Estimated by a model fitted to DFT

P63/mmc Sr(10-10) on R-3 SbI3(0001)
functional: ML-estimated r2SCAN+rVV10
remark: this method failed a lab check: work of separation
work per unit area to separate the interface into two free surfaces: 1.6 J/m^2

lanthanum (111) bonded to potassium chloride (001)
functional: ML-estimated r2SCAN+rVV10
remark: this method failed a lab check: a work of adhesion's change between two substrates
reversible work per unit area to separate the interface into two free surfaces: 0.43 J/m^2

rock-salt terbium arsenide (100)/orthorhombic chromium monoboride (111) interface
functional: ML-estimated r2SCAN+rVV10
work per unit area to separate the interface into two free surfaces: 2 J/m^2

hexagonal hafnium (0001)/orthorhombic barium germanate (001) interface
functional: ML-estimated r2SCAN+rVV10
remark: this method failed a lab check: work of separation
work per unit area to separate the interface into two free surfaces: 1.5 J/m^2

NaCl-type holmium monosulfide (100)/hexagonal titanium monoselenide (10-10) interface
functional: ML-estimated r2SCAN+rVV10
work per unit area to separate the interface into two free surfaces: 0.82 J/m^2

L10 NbIr (100)/tetragonal praseodymium oxytelluride (101) interface
functional: ML-estimated r2SCAN+rVV10
remark: this method failed a lab check: work of separation
work per unit area to separate the interface into two free surfaces: 1.95 J/m^2

P-62m SrP(10-10) on F-43m TiNiSn(110)
functional: ML-estimated r2SCAN+rVV10
work per unit area to separate the interface into two free surfaces: 2.14 J/m^2

rhombohedral molybdenum disulfide (0001)/rhombohedral GST124 (0001) interface
functional: ML-estimated r2SCAN+rVV10
work per unit area to separate the interface into two free surfaces: 0.27 J/m^2

rhombohedral LaCuO3 (11-20)/tetragonal CuBSe2 (101) interface
functional: ML-estimated r2SCAN+rVV10
remark: this method failed a lab check: work of separation
work per unit area to separate the interface into two free surfaces: 1.42 J/m^2

Im-3m Fe(110) on C2/c Cu6Sn5(100)
functional: ML-estimated r2SCAN+rVV10
work per unit area to separate the interface into two free surfaces: 2.79 J/m^2

orthorhombic nickel monosilicide (001)/tetragonal dizirconium silicide (101) interface
functional: ML-estimated r2SCAN+rVV10
work per unit area to separate the interface into two free surfaces: 3.95 J/m^2

monoclinic Pd5B2 (100)/α-Al (111) interface
functional: ML-estimated r2SCAN+rVV10
work per unit area to separate the interface into two free surfaces: 3.86 J/m^2

α-Al (100)/rhombohedral PtTe (0001) interface
functional: ML-estimated r2SCAN+rVV10
work per unit area to separate the interface into two free surfaces: 0.87 J/m^2

delafossite PtCoO2 (11-20)/orthorhombic AuSn4 (001) interface
functional: ML-estimated r2SCAN+rVV10
work per unit area to separate the interface into two free surfaces: 1.77 J/m^2

P63/mmc NiAs(10-11) on R32 Ni3Se2(10-11)
functional: ML-estimated r2SCAN+rVV10
work per unit area to separate the interface into two free surfaces: 1.47 J/m^2

orthorhombic nickel monosilicide (111)/tetragonal iron palladium (001) interface
functional: ML-estimated r2SCAN+rVV10
work per unit area to separate the interface into two free surfaces: 4.24 J/m^2

tetragonal Sr2Nb5O9 (001)/orthorhombic Pb2OClF (010) interface
functional: ML-estimated r2SCAN+rVV10
remark: this method failed a lab check: work of separation
work per unit area to separate the interface into two free surfaces: 0.8 J/m^2

Fm-3m Ag(110) on I4/mcm Ni2B(110)
functional: ML-estimated r2SCAN+rVV10
work per unit area to separate the interface into two free surfaces: 2.58 J/m^2

cubic silicon (110)/trigonal magnesium bromide (0001) interface
functional: ML-estimated r2SCAN+rVV10
work per unit area to separate the interface into two free surfaces: 0.18 J/m^2

Pnma Ru2Si(010) on Cmcm NaAlF4(010)
functional: ML-estimated r2SCAN+rVV10
remark: this method failed a lab check: work of separation
work per unit area to separate the interface into two free surfaces: 0.35 J/m^2

trigonal lanthanum oxysulfide (01-11)/orthorhombic silver copper sulfide (010) interface
functional: ML-estimated r2SCAN+rVV10
work per unit area to separate the interface into two free surfaces: 0.76 J/m^2

cubic Laves phase HfMo2 (111)/B2 TbMg (111) interface
functional: ML-estimated r2SCAN+rVV10
work per unit area to separate the interface into two free surfaces: 3.77 J/m^2

α-Al (111)/CsCl-type YbPd (110) interface
functional: ML-estimated r2SCAN+rVV10
work per unit area to separate the interface into two free surfaces: 2.28 J/m^2

monoclinic lanthanum tantalate (001)/double perovskite tricalcium tungstate (010) interface
functional: ML-estimated r2SCAN+rVV10
work per unit area to separate the interface into two free surfaces: 1.71 J/m^2